These calculated values have been blurred a little, so none is exact

Within approximate HSE06, interstitial H next to interstitial H in sinoite (Si2N2O) is found to have an energy lowering upon pairing, H_i(-1) + H_i(+1) → H_i–H_i(0) of 3.61 eV. Mg substituting for C in diamond was studied in approximate HSE06, where its transition level below conduction band (+1/0) equals 3.78 eV. Interstitial Co carrying total charge +3 in tetragonal SrTiO3 (unpaired electrons: 2) was studied in approximate r2SCAN (remark: If the spin changes on the way, to 4 unpaired electrons, the barrier in HSE06 could be as low as 1.76 eV), where its energy barrier for diffusion (excluding formation) (in all three dimensions) equals 1.32 eV. N on B's site next to interstitial H in bulk hexagonal BN was studied in approximate HSE06, where its binding energy of the pair in charge state +1 equals 1.26 eV. Within approximate HSE06, S on O's site in alpha-quartz SiO2 is found to have a position of the +1/0 level above the VBM of 1.58 eV. Al on In's site next to Mg on In's site in bixbyite In2O3 was studied in approximate HSE06, where its binding energy (positive if they attract) (Fermi level at the conduction band's bottom) equals -0.16 eV. Within approximate HSE06, the B-on-Ge substitution next to the Sb-on-Si substitution in zinc-blende SiGe (F-43m) (an ordered alloy) is found to have a complex binding energy with E_F at the conduction band's bottom of 0.4 eV. Within approximate HSE06, a single Ga atom replacing Zr as a nearest neighbour of Ge at a site normally held by Zr in monoclinic ZrO2 is found to have a binding energy (positive if they attract) (Fermi level at the conduction band's bottom) of 0.22 eV. Within approximate HSE06, a nearest-neighbor pair of a missing Si atom and S replacing a Si atom in diamond cubic Si (Fd-3m) is found to have a complex binding energy for total charge +1 of 2.47 eV. The Au interstitial [-1] in Si3N4 (β-phase) was studied in approximate r2SCAN, where its kinetic barrier to long-range diffusion (along [0 0 1]) equals 0.15 eV. Within approximate HSE06, a F atom occupying an O site next to a V_Al vacancy in rhombohedral LaAlO3 (remark: the host may rearrange around F_O–v_Al(0)) is found to have a binding energy (positive if they attract) (between neutral defects) of 4.93 eV. Within approximate HSE06, Ga on Al's site next to N on O's site in θ-Al2O3 (C2/m) is found to have a binding energy (positive if they attract) (Ga_Al(0) + N_O(-1) → Ga_Al–N_O(-1)) of 0.31 eV. The first-neighbour pair formed by a single Mg atom replacing Hf and Nb on the Hf sublattice in baddeleyite-type HfO2 was studied in approximate HSE06 (remark: the host may rearrange around Mg_Hf–Nb_Hf(+1)), where its transition level above valence band (+1/-1) equals 0.83 eV. Within approximate HSE06, magnesium at a gallium site paired with nitrogen in place of one oxygen atom in β-Ga2O3 is found to have a reaction energy gain for Mg_Ga(-1) + N_O(0) → Mg_Ga–N_O(-1) of -0.26 eV. Within approximate HSE06, Si at a Zn site paired with an O vacancy in B4 ZnO (remark: Si_Zn–v_O(+4) may not be converged) is found to have a binding energy when E_F lies at the valence band's top of -1.62 eV. Ga substituting for Hf directly beside one Ta atom in place of a host Hf atom in Hf0.5Zr0.5O2 in hafnia's polar orthorhombic form, with Hf and Zr in alternate (001) planes was studied in approximate HSE06 (remark: the host may rearrange around Ga_Hf–Ta_Hf(+2); the host may rearrange around Ga_Hf(+1)), where its stabilization energy of the pair in Ga_Hf(+1) + Ta_Hf(+1) → Ga_Hf–Ta_Hf(+2) equals 0.3 eV. Within approximate HSE06, the nearest-neighbour pair of substitutional P on the Ge site and a single P atom replacing Ge in alpha-quartz GeO2 (P3121) (remark: the host may rearrange around P_Ge–P_Ge(0)) is found to have a thermodynamic charge transition level (+2/0) from the valence band of 3.93 eV. The nearest-neighbour pair of F at an interstitial site and one N atom in place of a host Ge atom in diamond-cubic Ge (Fd-3m) was studied in approximate HSE06, where its energy gain upon N_Ge(+1) + F_i(-1) → N_Ge–F_i(0) equals 1.32 eV. Within approximate HSE06, a complex of Sc at an Al site and a missing N atom in wurtzite AlN is found to have a complex binding energy, Sc_Al(0) + v_N(+3) → Sc_Al–v_N(+3) of 0.52 eV. Within approximate HSE06, a vacancy of O next to interstitial H in bixbyite Y2O3 is found to have a position of the -1/-2 level above the VBM of 5.1 eV. Within approximate HSE06, a F atom at an interstitial site beside a Li atom occupying a Zn site in crystalline InGaZnO4, with Ga and Zn ordered in rows (remark: Li_Zn–F_i(+2) can rearrange into a lower defect; Li_Zn–F_i can rearrange into a lower defect; F_i can rearrange into a lower defect) is found to have a binding energy at E_F = the valence band's top of 0.2 eV. B occupying one Ga site next to the Ga vacancy in wurtzite GaN was studied in approximate HSE06 (remark: B_Ga–v_Ga can rearrange into a lower defect), where its thermodynamic charge transition level (-1/-2) from the valence band equals 2.08 eV. Within approximate r2SCAN, Au_Ni with a neighbouring V_Ni in Ni (Fm-3m) (fcc) is found to have a kinetic barrier to long-range diffusion (in all three dimensions) of 1.55 eV. A B_Ga substitution paired with a H_i interstitial in zinc-blende GaAs was studied in approximate HSE06, where its E_B (neutral) equals 0.84 eV. Vacancy-mediated Sb_Si (V_Si partner) with charge 0 in SiC (3C, unpaired electrons: 1) was studied in approximate r2SCAN, where its hopping barrier for long-range diffusion (in all three dimensions) equals 4.72 eV. The P_Si-Si_Hf pair in HfSiO4 (I41/amd) was studied in approximate HSE06 (remark: P_Si–Si_Hf(-4) may not be converged; P_Si–Si_Hf(-5) can rearrange into a lower defect; P_Si–Si_Hf(-5) may not be converged; the host may rearrange around P_Si–Si_Hf(-4)), where its energy of the -4/-5 transition above the valence band top equals 5.8 eV. N on O's site next to interstitial H in rutile SnO2 was studied in approximate HSE06 (remark: N_O–H_i(+5) may not be converged; the host may rearrange around N_O–H_i(+5)), where its position of the +5/+2 level above the VBM equals 0.59 eV. Au_int^+1 in LiTaO3 (rhombohedral) was studied in approximate r2SCAN (remark: The r2SCAN search in 80 sites also met a path whose top is at only about 1.3 eV), where its diffusion barrier (within the (0 0 1) plane) equals 1.97 eV. Within approximate HSE06, a nearest-neighbor pair of F at an O site and B on the Be site in wurtzite BeO (remark: B_Be–F_O can rearrange into a lower defect) is found to have a 0/-1 level below the conduction band minimum of 2.34 eV. Au(i)(+1) in La2O3 (P-3m1) (hexagonal) was studied in approximate r2SCAN, where its migration barrier (within the (0 0 1) plane) equals 0.39 eV. Within approximate HSE06, the nearest-neighbour configuration of F substituting for O and a single F atom replacing O in cubic Sc2O3 (Ia-3) is found to have a binding energy (attraction positive) for F_O(-1) + F_O(0) → F_O–F_O(-1) of 0.13 eV. Migration of interstitial C in CaF2 (Fm-3m) (fluorite-type, charge -2, unpaired electrons: 2) was studied in approximate HSE06 (remark: In r2SCAN a form with the displaced host atom further from the guest, or the host further rearranged, lies up to 0.3 eV below the lowest compact form), where its migration barrier (within the (1 1 1) plane) equals 0.13 eV.